Output of a DFT surrogate for materials that may not exist.

Compound  Functional  Remark  Work of separation [J/m²]
cubic GaAs(110) covered by monoclinic MnPS$_{3}$(001)  ML-r2SCAN+rVV10  this method failed a lab check  0.24